Q: What does ML-r²SCAN+rVV10 give for 2L-PbS (remark: this method failed a lab check)?
A: The energy per unit area required to separate the layers is 0.388 J m-2.